Note: every value here is a machine-learned estimate of the named method's result; none was calculated or measured. Some random noise has been added.

For reference, the ML-r²SCAN segregation energy (energy change on moving the dopant from inside the semiconductor to its most stable interface site) for Co on Ge(110) with B substituting for Ge at the interface (remark: an idealized interface) is -0.90 eV.
If you need the pair binding energy (neutral pair from neutral constituents, > 0 is attractive) for an Au–Al defect pair (Au$_\text{i}$–Al$_\text{i}$) in rutile GeO$_{2}$, ML-HSE06 gives 1.6 eV.
Question: For the Mo(110)/LaOCl(001) interface with 2.4 atoms/nm² of O (remark: this method failed a lab check: a work of adhesion's change between two substrates), what is the relaxed separation work (lower of the values for leaving the impurity on the film or on the substrate) in ML-r2SCAN+rVV10? Answer: 0.9 J/m2.
ML-r²SCAN | the Rh(111)/rutile-structured TiO2(110) stack with 3.9 S atoms per square nanometre between the layers (remark: not checked against measurements) | relaxed work of separation (impurity left on the energetically preferred surface) | 0.2 J/m2
Evaluating the interface segregation energy (lowest-energy interface site minus semiconductor bulk site) for the Fe_i defect in the interfacial region of a-Al0.6Ti0.4O1.7/Si(001) (remark: an idealized interface; a learned potential made the glass) with ML-r²SCAN gives about -0.02 eV.
Property: dopant segregation energy (positive if the dopant prefers the semiconductor interior to every interface site); system: an interface between Fe3Si and Si(111) containing the S_Si substitutional defect (remark: an idealized interface); ML-r²SCAN value: -2.3 eV.
Using ML-HSE06, we find that the binding energy of the complex for neutral defects (energy cost of separating the pair) for Bi on Si's site next to Bi on Si's site in zinc-blende SiGe (F-43m, an ordered alloy) is 0.4 eV.
The binding energy E_b (positive = bound) for neutral defects obtained with ML-HSE06 for N on Si's site next to Y on Si's site in diamond cubic Si (Fd-3m) is 3.3 eV.
Density functional theory with ML-HSE06 puts the pair binding energy (neutral defects, energy released on pairing) for interstitial Pd next to interstitial Ti in diamond cubic Si (Fd-3m) at 0.91 eV.
When interstitial Sc at the boundary between Si(110) and a film of TaB (remark: an idealized interface) is treated with ML-r²SCAN, the dopant segregation energy (best interface site relative to the semiconductor interior, negative if the interface is preferred) is -2.2 eV.
Here the complex binding energy (neutral pair from neutral constituents, > 0 is attractive) for a nearest-neighbor Ni_i–Se_Si pair in elemental silicon is given by ML-HSE06 as 0.6 eV.
